KNa2YSi6O15 (Imma), V on Y's site by ML-HSE (remark: further charges may be stable) -> (+/0) thermodynamic transition level above the valence band edge 1.92 eV